Estimated by a model fitted to DFT

Compound  Theory  Remark  Work of separation [J/m²]
cubic RuAl(100) grown on tetragonal Rb₂HgO₂(001)  surrogate r²SCAN+rVV10  this method failed a lab check: work of separation  0.48
cubic InAs(110) grown on cubic SnF₃(111)  surrogate r²SCAN+rVV10  -  0.31
face-centered cubic Au(110) grown on wurtzite-stannite Cu₂HgSiS₄(010)  surrogate r²SCAN+rVV10  this method failed a lab check: work of separation  0.92
hexagonal Cr₂AlC(0001) grown on cubic Pd₃Sn(111)  surrogate r²SCAN+rVV10  -  4.28
B2 SmRh(100) grown on cubic ZnTe(110)  surrogate r²SCAN+rVV10  this method failed a lab check: work of separation  1.93
Pnma BiF3(010) on P4/nbm BaAl2Te4(100)  surrogate r²SCAN+rVV10  -  0.41
I-4 Ni3P(100) on I-42m Cu2CdGeTe4(001)  surrogate r²SCAN+rVV10  this method failed a lab check: work of separation  1.67
orthorhombic Ni₃B(010) grown on face-centered cubic Rh(100)  surrogate r²SCAN+rVV10  -  5.01
P-3m1 Ag2F(01-11) on C2/m Hf2Te(001)  surrogate r²SCAN+rVV10  -  1.56
tetragonal HfH₂(112) grown on rhombohedral RbHoS₂(101̄1)  surrogate r²SCAN+rVV10  this method failed a lab check: work of separation  1.1
CsCl-type YbPd(110) grown on SiO₂(001) (I4̄2d)  surrogate r²SCAN+rVV10  this method failed a lab check: work of separation  2.51
face-centered cubic Pd(111) grown on orthorhombic RuB₂(100)  surrogate r²SCAN+rVV10  -  4.35
P6422 TaSi2(0001) on P42/mnm TaO2(100)  surrogate r²SCAN+rVV10  -  2.1
orthorhombic CuTe(001) grown on cubic Cs₂TeCl₆(110)  surrogate r²SCAN+rVV10  this method failed a lab check: work of separation  0.16
Pnma Sb2S3(100) on Pm-3m SrTiO3(110)  surrogate r²SCAN+rVV10  -  0.58
hexagonal Ta₂GaC(0001) grown on tetragonal ZnF₂(101)  surrogate r²SCAN+rVV10  this method failed a lab check: work of separation  1.84
P-6m2 MoC(10-10) on Pbam Pb3O4(100)  surrogate r²SCAN+rVV10  this method failed a lab check: work of separation  1.54
Pm-3m LaSn3(110) on Fm-3m Na2O(110)  surrogate r²SCAN+rVV10  this method failed a lab check: work of separation  1.24
tetragonal Ti₅Si₄(101) grown on scheelite-type CaZnF₄(101)  surrogate r²SCAN+rVV10  this method failed a lab check: work of separation  1.64
P-6m2 GaSe(0001) on F-43m AlP(111)A  surrogate r²SCAN+rVV10  -  0.4
D019 Ti₃Al(101̄0) grown on cubic SrO(100)  surrogate r²SCAN+rVV10  this method failed a lab check: work of separation  1.27
hexagonal Mo₂GaC(0001) grown on cubic Ge(100)  surrogate r²SCAN+rVV10  this method failed a lab check: work of separation  3.18
monoclinic MgV₂O₆(001) grown on orthorhombic KO(110)  surrogate r²SCAN+rVV10  -  1.1
1T-PtTe₂(0001) grown on tetragonal Pr₂O₂Te(101)  surrogate r²SCAN+rVV10  this method failed a lab check: work of separation  0.5